All results below come from a machine-learned surrogate that estimates what the named method would give; none is a calculation or measurement. Some random noise has been added.

The surrogate DFT-r2SCAN data give the segregation energy (dopant energy at the best interface site minus that inside the semiconductor) for the Li (bcc)/SiGe (110) interface with a substitutional P atom (remark: an idealized interface) as -1.3 eV.
This section concerns a pair made of an interstitial aluminum atom and an interstitial aluminum atom (Al_i–Al_i) in zincblende Si0.5Ge0.5 (chemically ordered alloy), whose E_bind for neutral defects (isolated defects minus complex) in surrogate DFT-HSE06 is 1.3 eV.
For an extra Au atom between lattice sites sitting between the ZrOs film and the Si (001) surface (remark: an idealized interface), surrogate DFT-r2SCAN gives the minimum segregation energy (interface minus semiconductor interior, at the most favourable site) as about -2.08 eV.
At the surrogate DFT-HSE06 level, the pair binding energy (neutral pair from neutral constituents, isolated defects minus complex) for substitutional Mg complexed with substitutional Na in diamond cubic elemental silicon (Fd-3m) is about 2.2 eV.
According to surrogate DFT-r2SCAN, the energy of segregation (dopant at the optimal interface site minus dopant in the semiconductor) for Lu on Si (111) with interstitial Cr at the interface (remark: an idealized interface) equals -2.78 eV.
